These calculated values have been blurred a little, so none is exact

## orthorhombic HfO2 in Pca21, Si(Hf)–Ti(Hf)
approximate DFT-HSE06 results
binding energy (positive if they attract) (Si_Hf(+1) + Ti_Hf(0) → Si_Hf–Ti_Hf(+1)): 0.5 eV

## Si2N2O in Cmc21, C on N's site next to C on N's site
approximate DFT-HSE06 results
binding energy (positive if they attract) (Fermi level at mid-gap): -1.02 eV

## β-Ga2O3, Be(Ga)–Hf(Ga)
approximate DFT-HSE06 results
binding energy (positive if they attract) (Be_Ga(-1) + Hf_Ga(+1) → Be_Ga–Hf_Ga(0)): 1.04 eV

## alpha-GaN, C(N)–Li(i)
approximate DFT-HSE06 results
binding energy (positive if they attract) (C_N(0) + Li_i(+1) → C_N–Li_i(+1)): -0.1 eV

## 2H-WS2, O(S)–v(S)
approximate DFT-HSE06 results
binding energy (positive if they attract) (O_S(0) + v_S(-1) → O_S–v_S(-1)): 0 eV

## diamond cubic Si in Fd-3m, C(Si)–Pt(Si)
approximate DFT-HSE06 results
binding energy (positive if they attract) (C_Si(0) + Pt_Si(-1) → C_Si–Pt_Si(-1)): 0.38 eV

## cubic Sc2O3 in Ia-3, Si on Sc's site next to Si on Sc's site
approximate DFT-HSE06 results
remark: some electrons of Si_Sc–Si_Sc(-4) may be the host's own
binding energy (positive if they attract) (Si_Sc(-1) + Si_Sc(-1) + 2 e⁻ → Si_Sc–Si_Sc(-4)): 0.76 eV

## alpha-Al2O3 in R-3c, La on Al's site next to interstitial Cu
approximate DFT-HSE06 results
binding energy (positive if they attract) (between neutral defects): 0.75 eV

## ZB InP, Be(In)–H(i)
approximate DFT-HSE06 results
binding energy (positive if they attract) (Be_In(-1) + H_i(+1) → Be_In–H_i(0)): 1 eV

## zinc-blende Si0.5Ge0.5 in F-43m, B(Ge)–P(Ge), an ordered alloy
approximate DFT-HSE06 results
binding energy (positive if they attract) (Fermi level at the valence band's top): 0.41 eV

## cubic Y2O3, N(O)–v(Y)
approximate DFT-HSE06 results
binding energy (positive if they attract) (N_O(+2) + v_Y(-1) → N_O–v_Y(+1)): 5.45 eV

## 2H-MoS2 in P63/mmc, F(S)–v(Mo)
approximate DFT-HSE06 results
remark: v_Mo(-3) may not be converged
binding energy (positive if they attract) (Fermi level at the conduction band's bottom): 2.54 eV

## antiferrodistortive SrTiO3, Mg(Ti)–Sc(Ti)
approximate DFT-HSE06 results
remark: sensitive to the host's soft mode; the perfect host can distort, which the reference lacks; Mg_Ti–Sc_Ti(-1) has rearranged away from the named sites; the host may rearrange around Mg_Ti–Sc_Ti(-1); the host may rearrange around Mg_Ti(0)
binding energy (positive if they attract) (Mg_Ti(0) + Sc_Ti(-1) → Mg_Ti–Sc_Ti(-1)): -0.23 eV

## cubic diamond (C), Mg(C)–v(C)
approximate DFT-HSE06 results
binding energy (positive if they attract) (Mg_C(0) + v_C(0) → Mg_C–v_C(0)): 8.92 eV

## cubic BAs in F-43m, As(B)–C(As)
approximate DFT-HSE06 results
remark: As_B–C_As can rearrange into a lower defect
binding energy (positive if they attract) (Fermi level at the conduction band's bottom): 1.09 eV

## rutile GeO2 in P42/mnm, H(i)–H(i)
approximate DFT-HSE06 results
binding energy (positive if they attract) (Fermi level at the valence band's top): 0.04 eV

## HfSiO4 in I41/amd, Y on Hf's site next to a vacancy of O
approximate DFT-HSE06 results
binding energy (positive if they attract) (Y_Hf(-1) + v_O(0) → Y_Hf–v_O(-1)): 0.25 eV

## 4H-SiC in P63mc, Al(Si)–O(C)
approximate DFT-HSE06 results
binding energy (positive if they attract) (between neutral defects): 3.53 eV

## cubic ZnS, Cl(S)–v(S)
approximate DFT-HSE06 results
remark: the host may rearrange around Cl_S–v_S(-1)
binding energy (positive if they attract) (Cl_S(+1) + v_S(-2) → Cl_S–v_S(-1)): 1.03 eV

## alpha-quartz SiO2 in P3221, As on Si's site next to Mg on Si's site
approximate DFT-HSE06 results
binding energy (positive if they attract) (As_Si(+1) + Mg_Si(-2) → As_Si–Mg_Si(-1)): 3 eV

## monoclinic ZrO2, Ge(Zr)–Ta(Zr)
approximate DFT-HSE06 results
binding energy (positive if they attract) (Fermi level at mid-gap): 0.33 eV

## 2H-AlN, S(N)–v(N)
approximate DFT-HSE06 results
remark: S_N–v_N(+4) may not be converged
binding energy (positive if they attract) (S_N(+1) + v_N(+3) → S_N–v_N(+4)): -1.43 eV

## CuAu-I ordered In0.5Ga0.5As, C(As)–C(As), an ordered alloy
approximate DFT-HSE06 results
binding energy (positive if they attract) (C_As(-1) + C_As(-1) → C_As–C_As(-2)): -0.35 eV

## 2H-WSe2 in P63/mmc, Re(W)–H(i)
approximate DFT-HSE06 results
remark: the donor level of Re_W is probably too deep
binding energy (positive if they attract) (Fermi level at the conduction band's bottom): 0.68 eV